Estimates for ideal, clean interfaces

Formula, Theory, Remark, Result
Ni(001) on TaN(10−10) (tungsten carbide structure), ML-predicted r²SCAN+rVV10, "this method has passed no lab check, and failed one on pairs that react", interface separation energy 3.1 J/m2
P213 RhSi(110) on P-31m Ta2N(0001), ML-predicted r²SCAN+rVV10, -, work of separation per unit area 4.49 J/m2
Cmcm ScSi(001)/Pm3̄m SrTiO₃(100), ML-predicted r²SCAN+rVV10, this method failed a lab check: work of separation, work of separation per unit area 1.55 J/m2
Fm3̄m Cu(110)/P4₁32 Mo₃Al₂C(110), ML-predicted r²SCAN+rVV10, -, work of separation per unit area 3.77 J/m2
P2₁3 PtAl(100)/I4/mmm MoSi₂(001), ML-predicted r²SCAN+rVV10, -, work of separation per unit area 2.72 J/m2
P6₃/mmc Ta₂GaC(0001)/P4₂/mnm SnO₂(100), ML-predicted r²SCAN+rVV10, this method failed a lab check: work of separation, work of separation per unit area 4.25 J/m2
Cmcm YSi(111) on Fd-3m Ge(111), ML-predicted r²SCAN+rVV10, this method failed a lab check: work of separation, work of separation per unit area 2.01 J/m2
C2/m Pt₃Si(110)/Pm3̄n V₃Sb(110), ML-predicted r²SCAN+rVV10, -, work of separation per unit area 5.33 J/m2
I4₁/amd Mo₂N(101)/I4̄3m Pd₁₆S₇(110), ML-predicted r²SCAN+rVV10, -, work of separation per unit area 4.58 J/m2
I4/mcm TiSb₂(112)/I4/mmm Mn₂Au(110), ML-predicted r²SCAN+rVV10, -, work of separation per unit area 2.06 J/m2
Cmcm SrSn(010) on Pm-3m Cu3Au(111), ML-predicted r²SCAN+rVV10, -, work of separation per unit area 1.52 J/m2
P3̄m1 ZrTe₂(0001)/P3̄m1 Li₂CeP₂(0001), ML-predicted r²SCAN+rVV10, this method failed a lab check: work of separation, work of separation per unit area 0.46 J/m2
Fm3̄m Ca(100)/Pm3̄m Pd₃Sn(100), ML-predicted r²SCAN+rVV10, -, work of separation per unit area 2.96 J/m2
Cmcm VB(010)/Fd3̄m LaMg₂(110), ML-predicted r²SCAN+rVV10, -, work of separation per unit area 2.91 J/m2
I4/mcm Zr₂Si(101)/Fm3̄m Ag(111), ML-predicted r²SCAN+rVV10, -, work of separation per unit area 2.26 J/m2
Fm3̄m ThN(100)/Pnma YF₃(111), ML-predicted r²SCAN+rVV10, this method failed a lab check: work of separation, work of separation per unit area 1.19 J/m2
P6/mmm YCu5(10-10) on P3221 SiO2(10-10), ML-predicted r²SCAN+rVV10, this method failed a lab check: work of separation, work of separation per unit area 3.34 J/m2
I4/mcm W₂B(101)/I4₁/amd HfSiO₄(101), ML-predicted r²SCAN+rVV10, this method failed a lab check: work of separation, work of separation per unit area 2.01 J/m2
Fm-3m Be2C(111) on I41/amd CaCrO4(110), ML-predicted r²SCAN+rVV10, -, work of separation per unit area 1.27 J/m2
Pm-3m YB6(110) on Pbam Ca2SnO4(010), ML-predicted r²SCAN+rVV10, this method failed a lab check: work of separation, work of separation per unit area 2.62 J/m2
P6₃/mmc Ru(0001)/Pm3̄m RuAl(111), ML-predicted r²SCAN+rVV10, -, work of separation per unit area 4.75 J/m2
Fm3̄m ScSe(100)/P3̄1c Ti₆O(101̄0), ML-predicted r²SCAN+rVV10, -, work of separation per unit area 1.84 J/m2
Pnma Ru₄Si₃(001)/Im3̄m Ta(110), ML-predicted r²SCAN+rVV10, -, work of separation per unit area 5.17 J/m2
Pnnm RuAs₂(010)/R3̄m B₆As(011̄2), ML-predicted r²SCAN+rVV10, -, work of separation per unit area 3.53 J/m2
P2₁/c MoO₂(010)/4H SiC(112̄0), ML-predicted r²SCAN+rVV10, this method failed a lab check: work of separation, work of separation per unit area 3.18 J/m2
Cmcm HfGe₂(010)/Pm3̄m NbO(100), ML-predicted r²SCAN+rVV10, -, work of separation per unit area 3.49 J/m2
K(110) in contact with SiO₂(101) (α-cristobalite type), ML-predicted r²SCAN+rVV10, this method failed a lab check: a work of adhesion's change between two substrates, interface separation energy 0.37 J/m2
P6̄m2 TaN(101̄0)/P6₃/mmc Ti₃Al(0001), ML-predicted r²SCAN+rVV10, -, work of separation per unit area 3.83 J/m2
P6₃/mmc V₂AlC(0001)/I4/mmm Bi₂O₂Se(103), ML-predicted r²SCAN+rVV10, this method failed a lab check: work of separation, work of separation per unit area 3.4 J/m2
Pnma TiSi(001) on Fm-3m DyH2(111), ML-predicted r²SCAN+rVV10, -, work of separation per unit area 2.21 J/m2
Pnma Ir₃Si₄(100)/I4/mcm BaTe₂(101), ML-predicted r²SCAN+rVV10, this method failed a lab check: work of separation, work of separation per unit area 1.56 J/m2
P212121 Ag2SiO3(011) on R-3m RbYS2(10-14), ML-predicted r²SCAN+rVV10, -, work of separation per unit area 1.22 J/m2